Throughout this document, values are a machine-learned model's estimates of what the named functional would produce, not calculations or measurements. Some random noise has been added.

Q: What is the surrogate HSE06 defect-pair binding energy for SiGe with one Nb atom in an interstitial position sitting right next to a single P atom replacing Si (remark: all defects neutral)? A: about 0.8 eV.
The segregation energy (minimum dopant energy over interface sites minus its energy within the semiconductor) that surrogate r2SCAN assigns to Sb substituting for Si where Sc3Si5 meets SiGe(110) (remark: an idealized interface) is -1.0 eV.
If you need the pairing energy (isolated neutral defects minus neutral pair, positive if bound) for the nearest-neighbour pair of a single Ca atom replacing Ge and an interstitial Fe atom in rutile GeO2, surrogate HSE06 gives about 4.8 eV.
Method: surrogate r2SCAN; property: separation energy per unit area (after relaxation, impurity kept on the side that minimizes the energy); structure: HfO2(001) (tetragonal zirconia structure) covered first with C at 6.5 atoms per nm² and then with TiAl(101) (remark: not checked against measurements); value: 1.7 J/m2.
Checked the surrogate HSE06 total binding energy (neutral cluster relative to all its separate neutral parts, positive if bound) for a vacancy with one Se and two Zn on neighbouring lattice sites in silicon and got 6.6 eV.
As for HfSiO4 with the Mn_Hf substitutional defect sitting right next to the P-on-O substitution (remark: all defects neutral), the defect-defect binding energy with surrogate HSE06 comes out at 3.8 eV.
Within the surrogate HSE06 approximation, the pair dissociation energy (energy needed to split the neutral pair into isolated neutral defects) for zinc-blende CdTe with an interstitial Mn atom sitting right next to the Ca_Cd substitutional defect takes the value 1.00 eV.
[surrogate HSE06] The attachment energy (one extra neutral interstitial joining a neutral cluster, positive if bound) for an extra Ni atom between lattice sites trapped by a single Si4V defect in Ge is 3.9 eV.
Going by surrogate r2SCAN, the work of separation (relaxed separated slabs minus the joined interface, per unit area, with the impurity on its preferred side) for V(110) bonded to Ti5Si3(10-10) (Mn5Si3 structure) with H at an areal density of 7.9 nm^-2 in between (remark: not checked against measurements) should be 4.05 J/m2.
Property: binding energy (energy released when two neutral defects form a neutral pair); system: a single Be atom replacing Si immediately neighbouring P occupying one O site in α-quartz SiO2; surrogate HSE06 value: about 4.7 eV.
This section concerns β-YF3-type YF3(010) coated with Cd(0001), with 7.2 atoms/nm² of H at the boundary (remark: this method failed a lab check: a work of adhesion's change between two substrates), whose impurity-modified work of separation in surrogate r2SCAN+rVV10 is about 0.34 J/m².
Result for an interface holding Mn impurities at 6.6e14 cm⁻² between Os(0001) and anti-CdI2-type Ta2C(01-12) (remark: this method has passed no lab check, and failed one on pairs that react), surrogate r2SCAN+rVV10 level, film-substrate work of separation (including relaxation, with the impurity remaining on the surface where it is more stable): 4.67 J/m².
For a substitutional Te atom at the interface that Si(110) forms with Gd3Si5 (AlB2 type with ordered vacancies) (remark: an idealized interface), the surrogate r2SCAN interface segregation energy (referenced to the dopant inside the semiconductor, negative if the best interface site attracts it) is about -2.82 eV.
For Sb on the Si sublattice at the boundary between Si(001) and a film of Pd5B2 (relaxed from COD 1525620) (remark: an idealized interface), surrogate r2SCAN gives the dopant segregation energy (best interface site relative to the semiconductor interior, negative if the interface is preferred) as about -1.19 eV.
This section concerns Ge (Fd-3m) with a substitutional Zn atom sitting right next to Ni at a site normally held by Ge (remark: all defects neutral), whose pairwise binding energy in surrogate HSE06 is 0.2 eV.
